| formula | symmetry | method | CBM effective mass [mₑ] |
|---|---|---|---|
| AgCeMo2O8 | #82 | ML-r2SCAN+U | 3.2 |
| Sn(PO4)(OH) | P-1 | ML-r2SCAN | 0.53 |
| CsZn4Sb3O12 | #146 | ML-r2SCAN | 0.32 |
| Na3Be3BiW3O16 | #15 | ML-r2SCAN | 2.08 |